Estimates, from a fitted model

# ML-estimated band gap [electron volts]; ML-estimated thermal conductivity k [W/(m K)]; ML-estimated enthalpy of formation ΔH_f [eV/atom]
Zn₀.₉₈Cu₁.₉₇Ge₀.₀₉Si₀.₉₃O₀.₂₅Se₃.₇₅, 2.01 1.45 -0.55
Ag2GeMgS4, 2.73 0.66 -0.66
RbSbSe₂S₈, 2.02 0.77 -0.30
Mg₁.₇Cd₀.₃AgGaTe₄, 1.76 1.09 -0.62
K2ZnO2, 3.73 2.47 -1.6
CdAg2(AsS3)2, 2.02 0.56 -0.24
CsH₄C₃N₃O₄ (P1̄), 4.86 1.37 -0.80
ZnIn₁.₉₈Ga₀.₀₂Se₄, 1.86 2.72 -0.71